Calculated results with some random noise added

According to approximate HSE06, mobile interstitial Mn in charge state +2 in β-Ga2O3 (unpaired electrons: 5) has a long-range migration barrier (along [0 1 0]) of 0.76 eV.
At the approximate r2SCAN level, Zr on the Ti site paired with a Ti vacancy in rock-salt TiC (remark: The C atoms round a vacancy of Ti can bond to each other in many ways, of which a search meets only some) shows a migration barrier (in all three dimensions) of 5.4 eV.
At the approximate HSE06 level, mobile interstitial Co in the 0 charge state in MgO (space group Fm-3m) (rock-salt, unpaired electrons: 1) shows a migration barrier (in all three dimensions) of 0.05 eV.
According to approximate r2SCAN, Ti in interstitial configuration in the +4 charge state in ZrSiO4 (space group I41/amd) (zircon-type) (remark: In r2SCAN a form with the displaced host atom further from the guest, or the host further rearranged, lies up to 0.6 eV below the lowest compact form) has a rate-limiting migration barrier (along [0 0 1]) of 0.17 eV.
At the approximate r2SCAN level, F in interstitial configuration in charge state +1 in GeO2 (space group P42/mnm) (rutile) shows a migration energy (along [1 -1 0]) of 1.5 eV.
According to approximate r2SCAN, interstitial chromium diffusion in Al2O3 (space group C2/m) (θ-phase, charge 0, unpaired electrons: 4) has a migration energy (along [0 1 0]) of 0.12 eV.
According to approximate HSE06, Na atom at an interstitial site in charge state +1 in ZnSe (space group F-43m) (zinc-blende) has a migration barrier (in all three dimensions) of 1.19 eV.
At the approximate r2SCAN level, diffusing Cl interstitials, q = +1 in HfSiO4 (zircon-type) (remark: The lowest form's or the saddle's largest moves, in the smaller cell and then in HSE06, add up to over 0.8 Å, so HSE06's value is less sure) shows a kinetic barrier to long-range diffusion (along [0 0 1]) of 0.24 eV.
At the approximate r2SCAN level, substitutional Al on the Hf sublattice diffusing with a Hf vacancy carrying total charge -5 in monoclinic HfO2 (remark: The guest and the vacancy have formal charges of one sign, so they may repel, and be kept together only by the definition) shows an energy barrier for diffusion (excluding formation) (along [0 0 1]) of 1.93 eV.
At the approximate HSE06 level, mobile interstitial As with charge -1 in ZrO2 (monoclinic) shows an energy barrier for diffusion (excluding formation) (within the (1 0 0) plane) of 1.5 eV.
According to approximate r2SCAN, the 0 state of diffusing Ta interstitials in SiGe (ordered zinc-blende, unpaired electrons: 1) (remark: If the spin changes on the way, to 3 unpaired electrons, the barrier in r2SCAN could be as low as 2.05 eV; If the spin changes on the way, to 3 unpaired electrons, the barrier in HSE06 could be as low as 2.01 eV) has a migration barrier (in all three dimensions) of 2.4 eV.